# Values estimated by a neural network for materials that may not exist

formula  symmetry  system  functional  remark  result
Pt2MgGa4Al3  P-4m2  -  ML-DFT-r2SCAN  -  interband ε_2 at 1 eV 37.4
LaMgSn2  Pnma  -  ML-DFT-r2SCAN  -  lowest Drude plasma frequency 1.78 eV
intermetallic Sc4Zn2GaCu  R-3m  -  ML-DFT-r2SCAN  -  lateral contraction ratio ν 0.258
BeCo3V2O8(OH)2  R-3m  -  ML-r²SCAN+U  -  hole DOS mass m_dh 6.4 m₀
Sr3Lu2Ru3O12 (strontium lutetium ruthenium oxide)  Ia-3d  -  ML-DFT-HSE06  -  predicted direct band gap 1.85 eV
TaZnGe (tantalum zinc germanide)  Pnma  -  ML-DFT-r2SCAN  -  −ε′/ε″ (633 nm) 0.00
Ba2AlVO6 (barium aluminum vanadium oxide)  Fm-3m  at a temperature of 300 K  ML-DFT-r2SCAN  -  percent of heat-carrying phonon scattering due to four-phonon processes 5.32
CsGaSnTe4 (cesium gallium tin telluride)  P-1  -  ML-r²SCAN+rVV10  -  Debye temperature θ_D 115 K
intermetallic Mg13Zr3  I4/m  -  ML-DFT-r2SCAN  -  interband ε_2 at 5 eV 3.18
a-SiO2-Li2O (molar ratio 91.9:8.1)  -  -  ML-r²SCAN+rVV10  a learned potential made the glass  avg. CN of cations 3.93
NNbCu4  Immm  -  ML-DFT-r2SCAN  -  CIELAB lightness 79.7
FrCo(SO4)2  P-1  -  ML-DFT-HSE06  -  refractive index 1.72
Rb2P4PdPt2  P3112  -  ML-r²SCAN shifted to the HSE06 gap  -  maximum theoretical PV efficiency for a 0.5-micrometer-thick absorber (direct absorption only) 21.5 %
C12H8F2N2  P21/c  -  ML-DFT-HSE06  -  predicted E_g (with SOC) 3.25 eV
intermetallic LaRuSn2  P4/nmm  -  ML-DFT-r2SCAN  -  rms band velocity at the Fermi level 5.68 ×10⁵ m/s
Cr2WO4Cl4  I41/amd  -  ML-r²SCAN+U  -  saturation magnetization 0.012 T
Ra3CoNb2O9 (radium cobalt niobium oxide)  P-1  -  ML-r²SCAN+U  -  ΔE to next CB (same spin) 0.15 eV
ZnCdSeS  P3m1  -  ML-r²SCAN+rVV10  -  equivalent Debye temperature for the first phonon frequency moment 312 K
intermetallic LaGaPt  P4/nmm  -  ML-DFT-r2SCAN  -  elastic modulus c33 120 GPa
intermetallic Pd4Cu4Zn  I4/mmm  -  ML-DFT-r2SCAN  -  mean atomic volume 13.2 Å^3/atom
Y5Ni4Sn10Te2Rh2  Cmce  -  ML-DFT-r2SCAN  -  σ_abs/V for a small spherical nanoparticle in water at λ = 700–1350 nm 5.52 μm²/μm³
Cs4Sc6CCl13  I41/amd  -  ML-r²SCAN+rVV10  -  imaginary part of the dielectric function at 633 nm 2.0
rhombohedral InSe(0001)/cubic Li2AgSb(110), coincidence cell 3  -  -  ML-r²SCAN+rVV10 with HSE06 band edges  -  conduction band discontinuity ΔE_c (positive if higher in InSe) -1.33 eV
MgRuSn  I4/mmm  -  ML-DFT-r2SCAN  -  density 7.02 g/cm3
intermetallic FeNiCo4Ga2  P4/mmm  -  ML-DFT-r2SCAN  -  current spin polarization 90 %
Hf3NbN4 (hafnium niobium nitride)  Pm-3m  -  ML-DFT-r2SCAN  -  phonon free energy F_ph(50 K) 58.5 meV/atom
tetragonal Zn3P2(100) covered by tetragonal FeNi(001), coincidence cell 2  -  -  ML-r²SCAN+rVV10 with HSE06 band edges  this method failed a lab check  barrier height Φ_Bp 0.44 eV
Au2RuO5  Cmmm  -  ML-DFT-r2SCAN  -  maximum magnetic moment on an individual atom 0.86 μ_B
Rb3Gd2MgF11 (rubidium gadolinium magnesium fluoride)  Pnma  -  ML-DFT-r2SCAN  -  phonon free energy F_ph(600 K) -129 meV/atom
Ba2FeScAsTe3  P-1  -  ML-DFT-r2SCAN  -  elastic modulus c33 66 GPa
intermetallic CaLa3Au4  I4/mmm  -  ML-DFT-r2SCAN  -  λ × ρ_0 13.9 ×10⁻¹⁶ Ω m²
SrCuMnTe3  Cmcm  -  ML-r²SCAN+rVV10  -  elastic modulus c13 31 GPa